Learned estimates of DFT results for known or invented materials (not simulated directly)

Mg3MoO6 (R-3, No. 148); ML-r²SCAN; electron band mass: 3.2 m₀
Ag2P2O7 (C2/c, No. 15); ML-r²SCAN; electron band mass: 3.4 m₀
NaGeNbO5 (P21/c, No. 14); ML-r2SCAN+rVV10; electron band mass: 1.37 m₀
NiMo2O7 (C2, No. 5); ML-r2SCAN+rVV10; electron band mass: 3.5 m₀
C8H12N2O2Zn2 (Cmc21, No. 36); ML-r2SCAN+rVV10; electron band mass: 4.0 m₀
K2PtRh2O6 (C2/m, No. 12); ML-r²SCAN; electron band mass: 2.62 m₀
C10H11F4B3O6 (C2, No. 5); ML-r2SCAN+rVV10; electron band mass: 6.4 m₀
FrK3Ca2Cl8 (R3m, No. 160); ML-r2SCAN+rVV10; electron band mass: 0.48 m₀
lithium aluminum selenide (LiAlSe2) (C2/c, No. 15); ML-r2SCAN+rVV10; electron band mass: 0.40 m₀
Al2Ge5C5N2 (R3m, No. 160); ML-HSE06 with spin-orbit coupling where it matters, over all directions; electron band mass: 0.31 m₀
SiGe3N4O8 (Pm, No. 6); ML-HSE06 with spin-orbit coupling where it matters, over all directions; electron band mass: 0.80 m₀
Ra3Li3CdAsP4 (Cm, No. 8); ML-r2SCAN+rVV10; electron band mass: 0.46 m₀
Cs4B9Se9 (P-1); ML-r2SCAN+rVV10; electron band mass: 1.27 m₀
C11H16BrFO2 (P-1, No. 2); ML-r2SCAN+rVV10; electron band mass: 7.2 m₀
Fr2NaInF6 (Fm-3m, No. 225); ML-r2SCAN+rVV10; electron band mass: 0.48 m₀
LaMg3P3 (P63/mmc); ML-r²SCAN; electron band mass: 0.53 m₀
Rb2BaIBrCl2 (I4mm, No. 107); ML-r2SCAN+rVV10; electron band mass: 0.45 m₀
Rb6HgF8 (R-3, No. 148); ML-r²SCAN; electron band mass: 0.87 m₀
Rb2Gd2TeSe3 (P3m1, No. 156); ML-r2SCAN+rVV10; electron band mass: 0.67 m₀
Tl2AgCrCl6 (Fm-3m); ML-r2SCAN+rVV10; electron band mass: 1.09 m₀
C12H21F2NO3Te (P21, No. 4); ML-r2SCAN+rVV10; electron band mass: 7.2 m₀
LiMgSb (P4/nmm, No. 129); ML-r2SCAN+rVV10; electron band mass: 0.35 m₀
Pb2CeCrO6 (P21/c, No. 14); ML-r2SCAN+U; electron band mass: 23.1 m₀
NaIn3Ag2As6O21 (P3m1, No. 156); ML-r²SCAN; electron band mass: 0.36 m₀